Machine-learning estimates for known or invented materials

| compound | symmetry | system | method | remark | result |
|---|---|---|---|---|---|
| NaNbO3/Ba0.5Ca0.5Sn0.75Ti0.25O3 on GdScO3(001) | - | - | an ML model of a dielectric-dependent hybrid with spin–orbit coupling | this method failed a lab check | E_c(Ba0.5Ca0.5Sn0.75Ti0.25O3) - E_c(NaNbO3) 1.36 eV |
| CuGa2–AlN(10-10) interface | - | - | ML-r2SCAN with HSE06 band edges | this method failed a lab check | n-type Schottky barrier 2.58 eV |
| In0.75Ga0.25As0.875P0.125/In0.5625Ga0.4375As on InP(001) | - | - | ML-HSE06 with spin–orbit coupling | this method failed a lab check | E_v(In0.75Ga0.25As0.875P0.125) - E_v(In0.5625Ga0.4375As) -0.01 eV |
| Lu-doped SiO2 glass (11 cation % Lu) | - | - | ML-r2SCAN+rVV10 | a learned potential made the glass | density 2.84 g/cm3 |
| Sr3AgSbO6 | R-3c, rhombohedral | - | ML-r2SCAN | without LO-TO splitting | highest Γ-point phonon frequency 641 1/cm |
| bilayer SrTeO3 | - | - | ML-r2SCAN+rVV10 | this method failed a lab check | work of adhesion (W_ad) 0.360 J/m² |
| NaCuTiS3 | Pnma | - | ML-HSE06 | - | estimated band gap 0.86 eV |
| LiLa2RhO6 | P21/c, monoclinic | - | ML-r2SCAN | - | hole effective mass 6.8 m₀ |
| Pd(111)/monolayer Bi2Te3 contact | - | - | ML-r2SCAN+rVV10 with HSE06 band edges | this method failed a lab check | n-type Schottky barrier -0.41 eV |
| Ra2SiO4 | Pnma, orthorhombic | K replacing Ra, under the most favorable growth conditions for the defect | ML-r2SCAN with HSE06 band edges | further charges may be stable | E_form (E_F at midgap) -1.08 eV |
| Zr5B8Be | R-3m | - | ML-r2SCAN | - | bulk modulus K 215 GPa |
| CsMgTaO4 | I-4, tetragonal | - | ML-r2SCAN | - | estimated band gap 5.14 eV |
| (100)-oriented CaTiTeO6 surface | P21, monoclinic | - | ML-r2SCAN | - | surface energy 1.04 J/m² |
| Ba3MgRhO6 | R-3c, rhombohedral | - | ML-HSE06 | - | clamped-ion dielectric permittivity ε(∞) 4.56 |
| Ir2VO7 | I4/mmm, tetragonal | - | ML-r2SCAN+rVV10 | - | modulus of rigidity 89 GPa |
| tin-arsenic-selenium glass (8 at.% Sn, 25 at.% As and 67 at.% Se) | - | - | ML-r2SCAN+rVV10 | a learned potential made the glass | density 4.52 g/cm3 |
| W(110) on top of Ti-terminated Ti2AlN(0001) (211 MAX structure) | - | - | ML-r2SCAN+rVV10 | this method failed a lab check | separation work 5.93 J/m² |
| C4H7CdIN2OS2 | P21/c, monoclinic | - | ML-r2SCAN+rVV10 | - | CBM effective mass 3.4 m₀ |
| SrLaMnPO6 | Pc, monoclinic | - | ML-HSE06 | - | ΔE_f -2.87 eV/atom |
| HoGaBr6 | P21/c | - | ML-r2SCAN+rVV10 | without LO-TO splitting | highest Γ-point phonon frequency 274 1/cm |
| HgCd2Se3 | Fdd2, orthorhombic | - | ML-r2SCAN | - | estimated band gap 0.43 eV |
| YGe3N5 | P21, monoclinic | - | ML-r2SCAN | - | CBM effective mass 0.32 m₀ |
| Mo3Si on top of a-HfO2 | - | - | ML-r2SCAN | a learned potential made the glass; this method failed a lab check | metal gate effective work function 3.90 eV |
| (130)-oriented ScAg3In surface | Cmcm, orthorhombic | - | ML-r2SCAN | - | work function Φ 4.08 eV |
| (11-20)-oriented CaFeSn(PO4)3 surface | R3c, rhombohedral | - | ML-r2SCAN+U | - | VBM depth below vacuum 7.89 eV |
| nitrogen in copper at 900 K | - | - | ML-r2SCAN | - | Gibbs energy of GB segregation -0.56 eV |
| germanium-silicon-phosphorus-tellurium glass (58 at.% Ge, 15 at.% Si, 11 at.% P and 16 at.% Te) | - | - | ML-r2SCAN+rVV10 | a learned potential made the glass | E_form 0.13 eV/atom |
| monolayer MoTe2 on NbC(100) | - | - | ML-r2SCAN+rVV10 with HSE06 band edges | this method failed a lab check | n-type Schottky barrier 0.25 eV |
| TiCuAl | P63/mmc, hexagonal | aluminum–copper anti-site defect pair, charge: 0 | ML-r2SCAN | - | total energy change on exchanging the positions of two nearby atoms 0.49 eV |
| Sr3Mg9Nb3AlPt6 | P-6m2, hexagonal | - | ML-r2SCAN | - | estimated band gap 0.00 eV |
| Hg6Nb5WOF35 | P1, triclinic | - | ML-G0W0 with spin-orbit coupling | - | estimated band gap 3.63 eV |
| Fe3Mo2 | I4/mmm | (110) surface | ML-r2SCAN | - | surface energy 2.67 J/m² |